Compound	Symmetry	System	Theory	Remark	Result
Sr2Si3PdSb4	P-4m2	-	ML-r2SCAN meta-GGA	-	E_form -0.38 eV atom⁻¹
amorphous germanium-arsenic-antimony-selenium (19 at.% Ge, 35 at.% As, 34 at.% Sb and 12 at.% Se)	-	-	ML-r2SCAN+rVV10	a learned potential made the glass	formation energy relative to the pure elements 0.07 eV atom⁻¹
amorphous P/Mg/K-doped SiO2 (6 cation % P, 5 cation % Mg and 3 cation % K)	-	-	ML-r2SCAN+rVV10	a learned potential made the glass	Young's modulus E 63 GPa
ZrNCl	P-42_1m	(110) facet	ML-r2SCAN+rVV10	-	specific surface energy 0.89 J/m^2
BeO2H2 (101) with a Pd (100) overlayer, coincidence cell 2	-	-	ML-r2SCAN+rVV10	this method failed a lab check	interfacial work of separation 0.64 J/m^2
InGaAs2/a-Al0.5B0.5O0.33N0.78 interface	-	-	ML-r2SCAN with hybrid band edges	a learned potential made the glass; this method failed a lab check	electron barrier height 3.06 eV
Ir4PdB4	P-1	V_Ir^{×} center, Ir-rich limit	ML-r2SCAN meta-GGA	-	formation energy 1.82 eV
Ni22B6Bi	Fm-3m	-	ML-r2SCAN meta-GGA	-	plasma frequency 2.60 eV
P31c Si3N4(10-10) on F-43m InAs(110)	-	-	ML-r2SCAN+rVV10 with HSE06 band edges	-	valence band offset ΔEv (positive if lower in InAs) -1.55 eV
maleevite (BaSi2B2O8)	-	(101) facet	ML-r2SCAN meta-GGA	-	specific surface energy 0.82 J/m^2
Pt6Si5 (001) with a ScAl3 (111) overlayer	-	-	ML-r2SCAN+rVV10	this method failed a lab check	interfacial work of separation 3.17 J/m^2
RuSbTe	P21/c	I on Te's site	ML-HSE06 hybrid DFT	further charges may be stable	(+1/0) donor level above the valence band 0.80 eV
V3Co4Ru2	I4/mmm	-	ML-r2SCAN meta-GGA	without LO-TO splitting	maximum zone-center phonon frequency (no LO-TO splitting) 311 cm^-1
GdAlTe	Pnma	-	ML-r2SCAN meta-GGA	-	E_form -0.95 eV atom⁻¹
NiSe	P63/mmc	-	ML-r2SCAN meta-GGA	without LO-TO splitting	maximum zone-center phonon frequency (no LO-TO splitting) 224 cm^-1
YIn3/BAs (001) metal-semiconductor junction	-	-	ML-r2SCAN meta-GGA	-	interfacial energy 0.24 J/m^2